Values estimated by a neural network for possibly hypothetical materials (not first-principles results)

Crystal, Space group, Case, Functional, Remark, Result
film of amorphous SixTi1−xO2 (x = 0.8) on single-layer WS2, -, -, ML-r2SCAN with hybrid band edges, a learned potential made the glass; this method failed a lab check, ΔE_c (Si0.8Ti0.2O2 relative to WS2) 1.45 eV
BaHf7AsO16, P1, (010) surface plane, ML-DFT (r2SCAN), -, E_surf 0.96 J/m2
RbNa2AsS4, I-42m, -, ML-r2SCAN+rVV10, -, enthalpy of formation -0.95 eV per atom
ScCoRuIn, F-43m, -, ML-DFT (r2SCAN), -, shear modulus G 65 GPa